# Properties predicted by machine learning for known or invented materials (not first-principles results)

- tetragonal Tl2MgH4 (space group I4/mmm), Tl self-interstitial (Tl_i): ML-r2SCAN with HSE06 band edges (remark: further charges may be stable) transition level above valence band (+1/0) 2.07 eV
- monoclinic Ba3GaTiN4 (space group C2), vacancy on the N sublattice (VN): ML-HSE (remark: further charges may be stable) transition level above valence band (+1/0) 1.08 eV
- orthorhombic Mg2InSbN4 (space group Pmn21), vacancy on the Sb sublattice (VSb): ML-DD-RSH-CAM (remark: further charges may be stable) transition level above valence band (+1/0) 2.52 eV
- orthorhombic zirconia (space group Pbca), Cl incorporated on the O sublattice (ClO): ML-r2SCAN with HSE06 band edges (remark: further charges may be stable) transition level above valence band (+1/0) 4.90 eV